{"formula": "ordered Mg0.5Zn0.5Cu2", "sg": "F-43m", "xc": "ML-r²SCAN", "plasma energy [eV]": 7.39}
{"formula": "Ca8PdRuRh", "sg": "C2", "xc": "ML-r²SCAN", "plasma energy [eV]": 2.47}
{"formula": "CoNi4Ru2Ir", "sg": "P2/m", "xc": "ML-r²SCAN", "plasma energy [eV]": 4.70}
{"formula": "Y2IrPd", "sg": "Fm-3m", "xc": "ML-r²SCAN", "plasma energy [eV]": 5.77}
{"formula": "Rb6GaP4", "sg": "P63mc", "xc": "ML-r²SCAN+rVV10", "plasma energy [eV]": 0.99}
{"formula": "Ta12PdPt3C4", "sg": "I4/m", "xc": "ML-r²SCAN", "plasma energy [eV]": 2.47}
{"formula": "Sr3Ni4In2", "sg": "C2/m", "xc": "ML-r²SCAN", "plasma energy [eV]": 3.42}
{"formula": "La2YPd4Si3", "sg": "P-4m2", "xc": "ML-r²SCAN", "plasma energy [eV]": 3.25}
{"formula": "Hf4AsTe3", "sg": "I4/mmm", "xc": "ML-r²SCAN", "plasma energy [eV]": 4.05}
{"formula": "MgCu2Sn2", "sg": "Pmmn", "xc": "ML-r²SCAN", "plasma energy [eV]": 5.92}
{"formula": "GeCu4Ti", "sg": "F-43m", "xc": "ML-r²SCAN", "plasma energy [eV]": 2.62}
{"formula": "Sr4InFe3", "sg": "Pmm2", "xc": "ML-r²SCAN, from the Fermi surface", "⟨ω_p⟩ [eV]": 1.85}
{"formula": "Hf9Mg3Ga4Co8", "sg": "Imm2", "xc": "ML-r²SCAN", "plasma energy [eV]": 1.79}
{"formula": "Ta3Te2Se4", "sg": "P3m1", "xc": "ML-r²SCAN+rVV10", "plasma energy [eV]": 1.78}
{"formula": "Pd8Ca2As", "sg": "C2/m", "xc": "ML-r²SCAN", "plasma energy [eV]": 3.48}
{"formula": "Y2AgIn", "sg": "P4/mmm", "xc": "ML-r²SCAN", "plasma energy [eV]": 3.67}
{"formula": "LaVONb", "sg": "P4/nmm", "xc": "ML-r²SCAN", "plasma energy [eV]": 3.29}
{"formula": "BaAgAu2", "sg": "C2221", "xc": "ML-r²SCAN", "plasma energy [eV]": 3.57}
{"formula": "CaTeAl6", "sg": "P4/mmm", "xc": "ML-r²SCAN", "plasma energy [eV]": 4.97}
{"formula": "Pd5HgLu", "sg": "P4/mmm", "xc": "ML-r²SCAN, from the Fermi surface", "⟨ω_p⟩ [eV]": 4.85}
{"formula": "Ba6FePd3Pt2", "sg": "P21/m", "xc": "an ML model of the bands' velocities (r²SCAN, with PBEsol's spin-orbit correction)", "unscreened plasma frequency ω_p from the r²SCAN functional [eV]": 1.60}
{"formula": "ZnTi2Al2", "sg": "P4/mbm", "xc": "ML-r²SCAN", "plasma energy [eV]": 1.94}
{"formula": "Y3Rh2NiZn3", "sg": "P-62m", "xc": "ML-r²SCAN", "plasma energy [eV]": 3.76}
{"formula": "YAg2Mg9", "sg": "R-3m", "xc": "ML-r²SCAN", "plasma energy [eV]": 3.95}
{"formula": "Cr2Ni9Al", "sg": "P4/mmm", "xc": "ML-r²SCAN", "plasma energy [eV]": 2.90}
{"formula": "Y2Ni2Zn15", "sg": "R-3m", "xc": "ML-r²SCAN", "plasma energy [eV]": 3.95}
{"formula": "ordered YPt2Sn1.5Ge0.5", "sg": "P-4m2", "xc": "ML-r²SCAN", "plasma energy [eV]": 4.61}
{"formula": "Hf3NbFe8", "sg": "P3m1", "xc": "ML-r²SCAN", "plasma energy [eV]": 2.85}
{"formula": "Ti3In", "sg": "Pmmn", "xc": "ML-r²SCAN", "plasma energy [eV]": 1.95}
{"formula": "Ca2MgGa3Ge4", "sg": "P-4m2", "xc": "ML-r²SCAN", "plasma energy [eV]": 5.47}
{"formula": "Ba2CuGa7", "sg": "P-4m2", "xc": "ML-r²SCAN", "plasma energy [eV]": 4.15}
{"formula": "YVCo3", "sg": "R-3m", "xc": "ML-r²SCAN", "plasma energy [eV]": 2.27}